Surrogate-model predictions for known or invented materials.

1. GaN covered by amorphous Zr₀.₉Nb₀.₁O₁.₄₉N₀.₃₇: ML-r²SCAN with hybrid band edges (remark: a learned potential made the glass; this method failed a lab check) conduction band offset (insulator relative to the semiconductor) 0.6 eV